Surrogate-model predictions for real and hypothetical materials (not simulated directly)

We ran ML-r²SCAN on PdSe2S2O4 (#14) and found that its mean electron effective mass is 1.56 electron masses.
When C13H11N (Pc) is calculated with ML-r2SCAN+rVV10, the mean electron effective mass is 4.3 electron masses.
When LiYGeO4 (I4/mmm) is calculated with ML-r2SCAN+rVV10, the mean electron effective mass is 0.49 electron masses.
We ran ML-r²SCAN on Tl2CrZr2S6 (#2) and found that its mean electron effective mass is 1.36 electron masses.
When La3Ga3Al2O12 (Ia-3d) is calculated with ML-r²SCAN, the mean electron effective mass is 0.44 electron masses.
We ran ML-r2SCAN+rVV10 on SrAg2S2 (#141) and found that its mean electron effective mass is 0.43 electron masses.
When Bi6SiTe10 (#166) is calculated with ML-r2SCAN+rVV10, the mean electron effective mass is 0.267 electron masses.
When NaGdP2O7 (#14) is calculated with ML-r2SCAN+U, the mean electron effective mass is 31 electron masses.